Machine-learning estimates, not calculations

Calculations on a beryllium-on-aluminum substitution next to a magnesium-on-aluminum substitution (BeAl–MgAl) in theta-aluminum oxide with surrogate DFT-HSE06 yield a pair binding energy for neutral pair from neutral constituents (> 0 is attractive) of 0.62 eV.
With ML-estimated DFT-HSE06, we obtain for a gallium-on-carbon substitution next to a titanium-on-silicon substitution (GaC–TiSi) in 4H-silicon carbide a pair binding energy for Ga_C[+2] + Ti_Si[0] → (Ga_C-Ti_Si)[+2] (> 0 is attractive) of 0.76 eV.
With estimated DFT-HSE06, we obtain for a substitutional palladium impurity next to a substitutional platinum impurity (PdSi–PtSi) in diamond cubic silicon (Fd-3m) (remark: shallow levels aren't counted) a trap level Et − Ev (-2/-1) of 1.05 eV.
With ML-DFT-HSE06, we obtain for Ge on Zr's site next to Se on O's site in monoclinic ZrO2 (P21/c) (remark: shallow levels aren't counted) a trap depth Ec − Et (+2/+4) of 4.23 eV.
Calculations on a niobium-on-silicon substitution next to a hafnium self-interstitial (Nb_Si–Hf_i) in zircon-type hafnium orthosilicate with surrogate DFT-HSE06 yield a pair binding energy for Fermi energy at mid-gap (> 0 is attractive) of 0.38 eV.
With estimated DFT-HSE06, we obtain for barium interstitial migration in germania (P3121) (α-quartz, +2 charge state) a migration barrier of 0.44 eV.
Calculations on a germanium-on-gallium substitution next to a sulfur-on-arsenic substitution (GeGa–SAs) in zincblende gallium(III) arsenide with ML-estimated DFT-HSE06 yield a pair binding energy for Ge_Ga[+1] + S_As[+1] + 2 e⁻ → (Ge_Ga-S_As)[0] (> 0 is attractive) of 0.26 eV.
With ML-DFT-HSE06, we obtain for a carbon-on-oxygen substitution next to a tungsten-on-hafnium substitution (CO–WHf) in ferroelectric orthorhombic hafnia a pair binding energy for C_O[-2] + W_Hf[-4] → (C_O-W_Hf)[-6] (> 0 is attractive) of -0.6 eV.